Estimated by a model fitted to DFT

Formula & Method & Remark & Work of separation [J/m²] \\
\hline
RbO (011)/FeP₂ (001) interface & ML-estimated r²SCAN+rVV10 & - & 0.46 \\
ScPtSb (100)/BeO₂H₂ (001) interface & ML-estimated r²SCAN+rVV10 & - & 0.9 \\
C2/c Cu6Sn5(001) on C2/c SrSiO3(100) & ML-estimated r²SCAN+rVV10 & this method failed a lab check: work of separation & 0.8 \\
P6/mmm SrAg5(0001) on Cmcm MgTi2O5(001) & ML-estimated r²SCAN+rVV10 & this method failed a lab check: work of separation & 1.11 \\
Pnma GeSe(100) on P63/mmc Al5C3N(0001) & ML-estimated r²SCAN+rVV10 & - & 0.59 \\
Ga(010) on Al-ended Ta2AlC(0001) (211 MAX structure) & ML-estimated r²SCAN+rVV10 & this method has passed no lab check, and failed one on pairs that react & 2.36 \\
HfW₂ (110)/CuAl (101̄) interface & ML-estimated r²SCAN+rVV10 & - & 4.2 \\
NiB (010)/SiC₂N₄ (100) interface & ML-estimated r²SCAN+rVV10 & this method failed a lab check: work of separation & 0.82 \\
Zr₃Te (100)/MoC (112̄0) interface & ML-estimated r²SCAN+rVV10 & - & 4.11 \\
I4/mmm VNi3(112) on Pmmn RuB2(110) & ML-estimated r²SCAN+rVV10 & - & 4.73 \\
P-6m2 TaN(10-10) on Pm-3m YbIn(100) & ML-estimated r²SCAN+rVV10 & - & 2.36 \\
YbSi₂ (112̄0)/Ta₃AlC₂ (0001) interface & ML-estimated r²SCAN+rVV10 & - & 3.38 \\
Nb₂C (100)/Ta₂B (101) interface & ML-estimated r²SCAN+rVV10 & - & 4.24 \\
Sb₂Te₃ (0001)/MgB₄ (100) interface & ML-estimated r²SCAN+rVV10 & - & 0.47 \\
PtSi (100)/LaPb₃ (111) interface & ML-estimated r²SCAN+rVV10 & - & 2.02 \\
Hf₅Ge₃ (101̄0)/V₃Ge (100) interface & ML-estimated r²SCAN+rVV10 & - & 4.06 \\
Th₃Sb₄ (110)/trigonal SiO₂ (101̄1) interface & ML-estimated r²SCAN+rVV10 & - & 2.31 \\
Fm-3m Th(100) on C2/m TiO(20-1) & ML-estimated r²SCAN+rVV10 & - & 1.84 \\
Sn (100)/ZrGe₂ (010) interface & ML-estimated r²SCAN+rVV10 & - & 1.65 \\
Fm-3m Au(111) on Pmn21 Ag3AsS4(010) & ML-estimated r²SCAN+rVV10 & this method failed a lab check: work of separation & 0.9 \\
C2/m CuAl(001) on P-6m2 WC(10-10) & ML-estimated r²SCAN+rVV10 & - & 3.63 \\
Pm-3m ErMg(111) on Pm-3m HoHg(111) & ML-estimated r²SCAN+rVV10 & - & 2.88 \\
P4/mmm MnIr(110) on Fm-3m Ca(110) & ML-estimated r²SCAN+rVV10 & - & 2.62 \\
ZrH₂ (112)/Mg₂Sn (111) interface & ML-estimated r²SCAN+rVV10 & this method failed a lab check: work of separation & 1.51 \\
ZnSb (010)/LaSF (001) interface & ML-estimated r²SCAN+rVV10 & - & 0.43 \\
CuAl₂ (211)/RbLaS₂ (101̄4) interface & ML-estimated r²SCAN+rVV10 & this method failed a lab check: work of separation & 0.83 \\
SiO₂ (110) [I4̄2d]/Sr₃GeO (010) interface & ML-estimated r²SCAN+rVV10 & - & 2.84 \\
P63/mmc Pt2Si3(10-10) on Pm-3m RuAl(100) & ML-estimated r²SCAN+rVV10 & - & 4.85 \\
Pm-3m TmTl(110) on P63/mmc Mg(0001) & ML-estimated r²SCAN+rVV10 & - & 1.47 \\
LiZn (111)/CoSi (100) interface & ML-estimated r²SCAN+rVV10 & - & 2.08 \\
I4/mmm MoSi2(001) on P6222 NbSi2(10-10) & ML-estimated r²SCAN+rVV10 & - & 3.17 \\
NiAl (110)/Pr₂O₂S (011̄1) interface & ML-estimated r²SCAN+rVV10 & this method failed a lab check: work of separation & 0.99 \\